# Values estimated by a neural network for materials that may not exist (not calculations)

ML-r2SCAN meta-GGA run on Cr2CaAl3 (space group R-3m) finished: plasma frequency = 2.64 eV
ML-r2SCAN meta-GGA run on Ti3Nb6Cu6Sn2Pd6 (space group P1) finished: plasma frequency = 2.08 eV
ML-r2SCAN meta-GGA run on Zr3Ta2N6 (space group C2/m) finished: plasma frequency = 5.28 eV
ML-r2SCAN meta-GGA run on Ti4InGeN2 (space group P-6m2) finished: plasma frequency = 3.90 eV
ML-r2SCAN meta-GGA run on TiFe4Cu (space group F-43m) finished: plasma frequency = 3.70 eV
ML-r2SCAN meta-GGA run on Ca2OsPt (space group P4/mmm) finished: plasma frequency = 4.96 eV
ML-r2SCAN meta-GGA run on ScLa6Hf6 (space group Immm) finished: plasma frequency = 2.62 eV
ML-r2SCAN meta-GGA run on BaFeLiAs2 (space group I-4m2) finished: plasma frequency = 1.04 eV
ML-r2SCAN meta-GGA run on Cu4Sn4Pd7Rh (space group Fm-3m) finished: plasma frequency = 5.83 eV
ML-r2SCAN meta-GGA run on Ta2TiIr (space group Fm-3m) finished: plasma frequency = 4.61 eV
ML-r2SCAN meta-GGA run on Te9Pd2Pt4Au3 (space group P63/mmc) finished: plasma frequency = 2.88 eV
ML-r2SCAN meta-GGA run on Sr2Rh4GeAs3 (space group P-4m2) finished: plasma frequency = 3.71 eV